Estimates for ideal, clean interfaces

C2/m NbSb2(10-1) on P41212 TeO2(100) / ML-predicted r2SCAN+rVV10 (remark: this method failed a lab check: work of separation) / separation work: 0.36 J m⁻²
SrGa4(112)/ZrNi3(0001) interface / ML-predicted r2SCAN+rVV10 / separation work: 2.62 J m⁻²